These notes report only estimates from a machine-learned model of what the named methods would give, not calculations or measurements. Some random noise has been added.

Going by ML-HSE06, the binding energy (energy released when two neutral defects form a neutral pair) for an interstitial Au atom immediately neighbouring Ti substituting for Si in 3C-SiC should be 1.1 eV.
Next is the interface between Ir(111) and fluorite-type SrF2(110) containing C at an areal density of 2.1 nm^-2 (remark: this method failed a lab check: a work of adhesion's change between two substrates), where ML-r2SCAN+rVV10 puts the relaxed separation energy per unit area at 0.34 J/m².
For CuZn(110) on Sr2TiO4(001) (K2NiF4 structure) with 11.1 O atoms per square nanometre trapped beneath the film (remark: not checked against measurements), the relaxed separation work (lower of the values for leaving the impurity on the film or on the substrate) expected from ML-r2SCAN is 0.7 J/m².
For the pair binding energy for a complex of a single F atom replacing S and Na on the W sublattice at nearest-neighbour separation in WS2 (P63/mmc) (remark: all defects neutral), the ML-HSE06 value is 2.49 eV.
Evaluating the total cluster binding energy for a vacancy whose nearest neighbours include two N and two Sn in germanium (remark: all defects neutral) with ML-HSE06 gives about 4.66 eV.
Using ML-r2SCAN+rVV10, we find that the film-substrate work of separation (including relaxation, with the impurity remaining on the surface where it is more stable) for an overlayer of Cu(111) on TiN(110) (rock salt structure) with an amount of S equivalent to 0.42 ML at the buried interface (remark: this method has passed no lab check, and failed one on pairs that react) is 1.8 J/m2.
If you need the trap binding energy (last interstitial only, all species neutral, positive if trapped) for a vacancy whose nearest neighbours include three Sn in silicon after capturing an extra Cu atom between lattice sites, ML-HSE06 gives 1.9 eV.
The short answer is that the ML-HSE06 incremental binding energy (separate cluster and interstitial minus the combined complex, all neutral) for an interstitial Ta atom added to a single Al2V defect in germanium is 2.4 eV.
Within the ML-HSE06 approximation, the pair binding energy (neutral charge states, negative if unbound) for the 1NN complex of one Te atom in place of a host O atom with the Sc interstitial in SiO2 (P3221) takes the value -0.13 eV.
Modelling an interface between PdCoO2 and Si(111) containing an interstitial Fe atom (remark: an idealized interface) with ML-r2SCAN, one finds that the segregation energy (minimum dopant energy over interface sites minus its energy within the semiconductor) is about -0.15 eV.
